Surrogate-model predictions

[ML-r2SCAN+rVV10] ScRh3(111)/AlF3(0001) stack (remark: this method failed a lab check: work of separation): work of separation = 1.03 J/m²
[ML-r2SCAN+rVV10] SiC2N4(100)/NaI(100) stack: work of separation = 0.35 J/m²
[ML-r2SCAN+rVV10] Pt-terminated PtCoO2(0001) (delafossite type) with a TiN(001) overlayer (remark: this method has passed no lab check, and failed one on pairs that react): work of separation = 3.89 J/m²
[ML-r2SCAN+rVV10] Ta2AlC(0001)/Tc(10-10) stack: work of separation = 5.94 J/m²
[ML-r2SCAN+rVV10] Ac(110)/AlGaAs2(100) [zincblende (110)] stack (remark: this method failed a lab check: work of separation): work of separation = 1.95 J/m²
[ML-r2SCAN+rVV10] Ti2InN(0001)/Nb3Pt(110) stack: work of separation = 5.13 J/m²
[ML-r2SCAN+rVV10] CdSnAs2(100)/Gd3BiO3(100) stack: work of separation = 0.78 J/m²
[ML-r2SCAN+rVV10] V3Sn(110)/WSi2(001) stack: work of separation = 5.4 J/m²
[ML-r2SCAN+rVV10] tetragonal MoO2(001)/Ca3BiN(100) stack (remark: this method failed a lab check: work of separation): work of separation = 2.13 J/m²
[ML-r2SCAN+rVV10] V3Sb(100)/V3B4(001) stack: work of separation = 4.97 J/m²
[ML-r2SCAN+rVV10] HfSi2(111) (C49 type) with a Pd(001) overlayer (remark: this method has passed no lab check, and failed one on pairs that react): work of separation = 4.43 J/m²
[ML-r2SCAN+rVV10] Nb5Te4(100)/Sb2Te2Se(0001) stack (remark: this method failed a lab check: work of separation): work of separation = 0.19 J/m²
[ML-r2SCAN+rVV10] InTe(111)/MgB4(100) stack (remark: this method failed a lab check: work of separation): work of separation = 0.79 J/m²
[ML-r2SCAN+rVV10] PtGe2(101)/CaBr2(100) stack (remark: this method failed a lab check: work of separation): work of separation = 0.24 J/m²
[ML-r2SCAN+rVV10] Fm-3m MnS(100) on Fm-3m Cs2SnCl6(100): work of separation = 0.23 J/m²
[ML-r2SCAN+rVV10] Pnma Co2Si(100) on P4/mmm K2PdCl4(001) (remark: this method failed a lab check: work of separation): work of separation = 1.14 J/m²
[ML-r2SCAN+rVV10] Sr(111) on ZrO2(110) (polar orthorhombic hafnia structure) (remark: this method failed a lab check: a work of adhesion's change between two substrates): work of separation = 1.35 J/m²
[ML-r2SCAN+rVV10] NiSi2(110)/AgAuF4(110) stack (remark: this method failed a lab check: work of separation): work of separation = 1.95 J/m²
[ML-r2SCAN+rVV10] Ir(001) on LiTaO3(11−20) (lithium niobate structure) (remark: this method failed a lab check: a work of adhesion's change between two substrates): work of separation = 1.75 J/m²
[ML-r2SCAN+rVV10] Ta2C(0001) (anti-CdI2 type) with a Cd(0001) overlayer (remark: this method has passed no lab check, and failed one on pairs that react): work of separation = 2.83 J/m²
[ML-r2SCAN+rVV10] Fd-3m ZnGa2O4(110) on Pnma SrZrO3(001): work of separation = 2.65 J/m²
[ML-r2SCAN+rVV10] TaIr3(111)/TaSi2(0001) stack: work of separation = 5.36 J/m²
[ML-r2SCAN+rVV10] hexagonal La(0001)/Nb3Ge(111) stack: work of separation = 2.81 J/m²
[ML-r2SCAN+rVV10] RuO2(100)/Nb5Si3(110) stack: work of separation = 4.73 J/m²